Estimates, from a fitted model

# ML-estimated thermal conductivity [W/(m K)]; ML-estimated atomic volume [Å³]; ML-estimated rigidity modulus [GPa]
MgSnAs2: 5.6, 27.1, 23.6
Ba6P4Ru3S22: 1.1, 25.0, 15.9
AgCuS2: 2.3, 18.56, 16.3
KNi9Au2S14: 3.1, 17.16, 32.3
AlSbSe3: 1.0, 26.7, 13.0
Na2TaGa5Ag2S12: 0.9, 22.8, 15.2
KSm6Al11O26: 5.0, 11.51, 91
BaZrSe3: 0.79, 27.6, 27.0
LiDy0.13Tb0.87F4: 3.7, 12.11, 35.6
Ti0.967P0.04S2: 5.1, 19.25, 27.5
Rb3In(OAg)6: 0.9, 19.61, 15.2
SmAl3Rh5 (space group P6_3/m, #176): 27, 15.64, 71
Na3TaSe4: 0.8, 26.2, 8.0
PdBr: 8, 22.7, 11.5
Ba6TaCr3AgO18: 1.2, 15.52, 28.1
Ca0.4016Zn0.6024Ni0.982Fe0.011Mn0.003C2S6 (space group R-3, #148): 2.0, 19.51, 17.3